Estimated by a model fitted to DFT

crystal, functional, remark, interfacial work of separation [J/m2]
C2/m Ga2O3(100) on P4/nmm AcOCl(001), estimated r2SCAN+rVV10, -, 0.55
rock-salt PaN (100)/rhombohedral Al2O3 (01-12) stack, estimated r2SCAN+rVV10, this method failed a lab check: work of separation, 2.23
cubic Mo3Ga (111)/rhombohedral KDyS2 (0001) stack, estimated r2SCAN+rVV10, this method failed a lab check: work of separation, 0.5
interface between Ga (010) and KBr (001), estimated r2SCAN+rVV10, this method failed a lab check: a work of adhesion's change between two substrates, 0.33